Compound	Functional	Result
InGaN$_{2}$(010) [wurtzite (10-10)] on top of SrTiO$_{3}$(100)	ML-r2SCAN+rVV10 with HSE06 band edges	valence band lineup (InGaN$_{2}$ measured from SrTiO$_{3}$) 1.0 eV
Ar(100) on top of Cu$_{2}$CdSnS$_{4}$(001)	ML-r2SCAN+rVV10 with HSE06 band edges	valence band lineup (Ar measured from Cu$_{2}$CdSnS$_{4}$) -5.7 eV